According to ML-r2SCAN+rVV10, YZnI5 (space group C2/c, monoclinic) has a hole effective mass of 1.48 m₀.

At the ML-r²SCAN level, TiGaNi4Al2 (space group P4/mmm, tetragonal) shows a heat of formation of -0.60 eV per atom.